# Approximate values from a learned model for possibly hypothetical materials (not first-principles results)

crystal & space group & system & theory & remark & result \\
\hline
InZr4Se8 & R-3m & (10-14) surface & ML-RPBE & - & adsorption energy of CO calculated with the RPBE functional -0.57 eV \\
Ca$_{2}$Pd$_{2}$P & C2/c & (11$\bar{1}$) surface plane & ML-r2SCAN & - & surface energy σ 0.90 J/m2 \\
BaSe & Fm-3m & F on Se's site & ML-r2SCAN+rVV10 with HSE06 band edges & further charges may be stable & (+1/0) defect level above the top of the valence band 2.75 eV \\
TiCa$_{2}$N$_{3}$ & P4/nmm & (111) surface plane & ML-r2SCAN & - & work function 3.37 eV \\